According to ML-DFT (r2SCAN), Ga$_{4}$Ru$_{4}$Y$_{3}$ in I-43m has a r.m.s. Fermi speed of 2.7 ×10⁵ m/s.
At the ML-r2SCAN+U level, Cr$_{3}$CaO$_{4}$ in Pm-3n shows a v$_{l}$ of 7.5 km s⁻¹.
According to ML-DFT (r2SCAN), AgPF$_{6}$ in R-3c has a m$_{e}$* in the ab plane of 0.6 mₑ.
At the ML-DFT (r2SCAN) level, GdAl3 in Pm-3m (remark: probably metallic, and in good metals electrons carry most of the heat) shows a minimal lattice thermal conductivity (k$_{min}$) of 1.0 W/m-K.
At the ML-DFT (r2SCAN) level, SePd4Au3 in P4/mmm shows a SOC-corrected cohesive energy of 3.8 eV per atom.
According to ML-DFT (r2SCAN), Ca2Fe3 in Cmce has an imaginary part of the interband dielectric function at 5 eV of 3.7.
According to ML-DFT (r2SCAN), MgB$_{2}$H$_{8}$ in Fddd has a slope of E$_{g}$ versus pressure of -118 meV/GPa.
At the ML-DFT (r2SCAN) level, Co4Ge2SeS2 in Fd-3m shows a single-crystal elastic constant C44 of 71 GPa.